{"compound": "SnCu₃", "space_group": "#59", "system": "(001) facet", "method": "ML-r2SCAN+rVV10", "work function [eV]": 4.60}